According to ML-DFT-r2SCAN, amorphous SiO2/HfO2 with a mixed-oxide dipole layer (75% Ba, 25% Be) (remark: a learned potential made the glass; this method failed a lab check; the HfO2 is largely crystalline) has a ΔV_th of -1.16 V.
According to ML-DFT-r2SCAN, SrLaGaSnO6 in P21 (at 300 K) has a k_L (no isotope scattering) of 4 W/(m K).
At the ML-DFT-r2SCAN level, Ga12InZn6 (01-15) in #166 shows a work function φ of 4.2 eV.
According to ML-r2SCAN+rVV10, BiRbTe2 in #166 (remark: without LO-TO splitting) has a highest Γ-point phonon frequency of 132 1/cm.
According to ML-r2SCAN with HSE06's shift, a-PAlOx (P:Al = 65:35) (remark: a learned potential made the glass; this method failed a lab check) has a predicted Tauc gap of 7.4 eV.
According to ML-DFT-HSE06, B incorporated on the Si sublattice (B_Si) in Ba4MgN6Si2 in #70 (remark: further charges may be stable) has a (0/-1) thermodynamic transition level above the valence band edge of 0.8 eV.
According to ML-DFT-r2SCAN, GeHfNb (1 1 2) in #129 has a γ_surf of 2.2 J m-2.
At the ML-DFT-HSE06 level, a-Si–Se (12 at.% Si and 88 at.% Se) (remark: a learned potential made the glass) shows a predicted band gap E_g excluding band-tail states of 2.4 eV.
According to ML-HSE06 with spin–orbit coupling, the MgTe/HgCdTe (Hg fraction 0.125) heterojunction, (110) orientation, at the in-plane lattice constant of GaSb (remark: this method failed a lab check) has a valence band step from the second layer to the first layer of -0.9 eV.
At the ML-DFT-r2SCAN level, amorphous SiO2/HfO2 with a mixed-oxide dipole layer (75% Ta, 25% V) (remark: a learned potential made the glass; this method failed a lab check; the HfO2 is largely crystalline) shows a ΔV_th of -0.29 V.
According to ML-DFT-r2SCAN, Al13Ir4 in #12 has an unscreened plasma frequency of 3.0 eV.
According to ML-DFT-HSE06, Zn2GaO2N in P1 has an optical dielectric constant of 4.2.